Estimates for ideal, clean interfaces

compound  method  remark  work of interfacial separation [J m⁻²]
P-3m1 HfSe2(0001) covered by I4/mmm Mn2Au(103)  surrogate r2SCAN+rVV10  this method failed a lab check: work of separation  0.8
F-43m LiZnN(110) covered by Fm-3m CaF2(110)  surrogate r2SCAN+rVV10  -  0.99
R-3m Al4C3(0001) covered by R-3m RbErO2(0001)  surrogate r2SCAN+rVV10  -  0.3
P2_1/c BaO2H2(001) covered by R-3m As(0001)  surrogate r2SCAN+rVV10  this method failed a lab check: work of separation  0.33
P-3m1 Ta2C(01-11) covered by P6_3/mmc Mg(10-11)  surrogate r2SCAN+rVV10  -  2.84
I4/mcm W5Si3(101) covered by P6_3/mmc Re(10-11)  surrogate r2SCAN+rVV10  -  5.03
R-3c Ti2O3(11-20) covered by P4/mmm NbIr(101)  surrogate r2SCAN+rVV10  -  3.57
Pnma BaH2(001) on R-3m KNdTe2(0001)  surrogate r2SCAN+rVV10  -  0.35
I4/mmm WSi2(101) on P63/mmc Dy(0001)  surrogate r2SCAN+rVV10  -  3.67
Fm-3m NdS(100) covered by Cmcm YGe(111)  surrogate r2SCAN+rVV10  -  1.12
Cmc21 WP2(021) on Fm-3m SrSe(100)  surrogate r2SCAN+rVV10  this method failed a lab check: work of separation  0.56
Im-3m Nb(111) covered by P6_422 TaSi2(0001)  surrogate r2SCAN+rVV10  -  4.53
Pnma NiSi(001) covered by Im-3m Fe(110)  surrogate r2SCAN+rVV10  -  3.79
P63/mmc Nb2AlC(10-10) on Pm-3m LuPd(110)  surrogate r2SCAN+rVV10  -  2.08
R-3 Mo3Te4(10-11) on Pm-3n Nb3Ge(100)  surrogate r2SCAN+rVV10  -  2.43
P-3m1 Sb2Te(0001) on Cmcm Nb2B3(010)  surrogate r2SCAN+rVV10  -  2.03